According to ML-r²SCAN0, MgY2SiO6 (P21/c, monoclinic) has a predicted least direct gap of 8.3 eV.

At the ML-r²SCAN level, Al4Tm2Ba5Ge3O20 (Pmm2, orthorhombic) shows a vibrational free energy (600 K) of -54 meV/atom.

At the ML-r²SCAN level, SrPt3As (I4mm) shows an interband ε2 (5 eV) of 5.7.

At the ML-r²SCAN level, Sr9Ag6PtF3 (R-3) shows a Debye temperature of the mean phonon frequency of 196 K.

At the ML-r²SCAN level, Al4Ni2HfSc (Amm2, orthorhombic) shows an interband ε2 (1.25 eV) of 33.

According to ML-r²SCAN, Ta8Bi7LuO32 (C2, monoclinic) has a density of 10 g/cm³.

According to ML-r²SCAN+rVV10 and r²SCAN, CsSnAs (P63mc) has an elastic constant (C13) of 14 GPa.

According to ML-r²SCAN, Au3Cu6Al2Ba (Imm2, orthorhombic) has a resistivity times mean free path along worst axis of 22 ×10⁻¹⁶ Ω m².

At the ML-HSE level, Cu2In7V3Ba2F12 (P21, monoclinic) shows a reflectance below the gap of 0.21.

At the ML-r²SCAN level, Zn4B6O12S (P21/c, monoclinic) (300 K) shows a median lifetime (heat carriers) of 48 ps.

At the ML-r²SCAN level, Li3AlMo2O14P2 (P-1, triclinic) shows an elastic constant (C66) of 51 GPa.

At the ML-r²SCAN+rVV10 with HSE06 band edges level, O on P's site in SiSnP2N2 (Pbam) (in the growth that favours it most) (remark: further charges may be stable) shows a formation energy with Fermi level at valence band top (charge 0) of 3.4 eV.